At the ML-HSE level, AlAuK₂P₂ [P4̄m2] shows a predicted band-gap energy of 0.74 eV.
At the ML-rev-vdW-DF2 level, Pd₃ZrMg₂ [P4/mmm] shows a ΔH_f of -0.64 eV atom⁻¹.
According to ML-r²SCAN, YSiBrF₄ [P4/mmm] has a ΔH_f of -3.12 eV atom⁻¹.
At the ML-r2SCAN with HSE06's shift level, amorphous P7Te59Se34 (remark: a learned potential made the glass; this method failed a lab check) shows a predicted optical band gap E_g from the Tauc plot of 0.64 eV.
At the ML-r²SCAN level, amorphous Si-Ti-O-N (cation ratio Si:Ti = 93:7, N/(N+O) = 0.2) (remark: a learned potential made the glass) shows a formation energy per atom (ΔE_f) of -2.48 eV atom⁻¹.
At the ML-r2SCAN+rVV10 with HSE06 band edges level, Mo(110) on BaO(110) (rock salt structure) shows a barrier height Φ_Bn of 0.02 eV.
According to ML-r²SCAN, HoTeS₃Cl [Pnma] has a compression modulus of 21.1 GPa.
According to ML-HSE, a (102̄)-oriented surface of ordered Sr₀.₆Ca₀.₄O [P2₁/m] (from the bulk band edges) has an ionization potential of 4.50 eV.
According to ML-GGA-PBEsol, a (101)-oriented surface of Be₂YN₂ [P4/mbm] has a surface formation energy of 1.59 J/m^2.
At the ML-r²SCAN level, PdGe₂ [P6₂22] shows an average linear thermal expansivity at room temperature of 16.3 ppm/K.
At the ML-r2SCAN with HSE06 band edges level, Ta₅B₆/AlN(0001) (remark: this method failed a lab check) shows a barrier height Φ_Bn of 2.76 eV.
According to ML-r2SCAN+U, Pd₃TaSn₂O₈ [P1̄] has a ΔH_f of -1.67 eV atom⁻¹.
At the ML model of a dielectric-dependent hybrid + SOC level, the SrSnO₃–KTa₀.₇₅Nb₀.₂₅O₃ heterointerface (substrate: BaSnO₃(001)) (remark: this method failed a lab check) shows a valence band offset E_v(SrSnO₃) − E_v(KTa₀.₇₅Nb₀.₂₅O₃) of -0.58 eV.
At the ML-r²SCAN level, ordered Mg₀.₅Zn₀.₅RhGa [P3̄m1] shows a predicted band-gap energy of 0.00 eV.
At the ML-r2SCAN+rVV10 level, B₁₄H₁₈CuMo₄N₁₀O₁₃ [P1̄] shows an electron effective mass of 10.6 m0.
According to ML-r2SCAN with HSE06 band edges, Al-site Mg in Li₃Al₄Ge₆Bi₃O₂₄ [C2/c] (remark: further charges may be stable) has a transition level ε(-/0) measured from the VBM of 1.11 eV.
According to ML-r2SCAN+rVV10, Mg₂Cs₃Cl₇ [I4/mmm] has a compression modulus of 26.9 GPa.
According to ML-HSE, Si₆O₇F₅ [P1] has a predicted band-gap energy of 4.62 eV.
According to ML-r2SCAN+rVV10, the Ni(110)–1L ZrS₂ interface has an unrelaxed W_sep of 2.09 J/m^2.
According to ML-r2SCAN+rVV10, ZnPbB₂O₅ [C2] has an isotope-pure κ_ph at room temperature, averaged over directions (BTE, r2SCAN) of 1.77 W/mK.
According to ML-r²SCAN, Ru₂BaGe₂B [P4/mmm] has a compression modulus of 105 GPa.
At the ML-HSE level, In₂BaTe₄ [P4/nbm] shows a predicted band-gap energy of 1.55 eV.
According to ML-r2SCAN+rVV10, amorphous TaHfScOx (Ta:Hf:Sc = 56:23:21) (remark: a learned potential made the glass) has a modulus of elasticity in tension of 112 GPa.
According to ML-DD-RSH-CAM, a Se antisite on the Ge site in Ca₂GeSe₄ [Pmn2₁] (remark: further charges may be stable) has a transition level ε(-/0) measured from the VBM of 2.28 eV.